Estimates, from a fitted model

For each compound: ML-estimated band-gap energy [electron-volts]; ML-estimated thermal conductivity [W/(cm K)]
InP₀.₉₉Cl₀.₀₁: 1.39 0.358
Ga0.796In0.204As0.06Sb0.94: 0.53 0.064
Na₀.₉₅GaCu₀.₀₅Ge₃Se₈: 2.33 0.0077
Li₃AlB₁.₇₅Fe₀.₂₅O₆: 3.98 0.051
CaCuI0.2S0.8F: 3.29 0.0134
Dy2Te0.75S2.25: 2.01 0.0170
Cl₆Cs₂NaTb (Fm3̄m): 6.85 0.0075
CaH₄N₂ (I4₁/acd): 4.42 0.052